Task: estimate the ML-DFT (r2SCAN) result for W₄V₂Al₃ in P-3m1, No. 164.
Answer: VLT (10 nm film) 18.0 %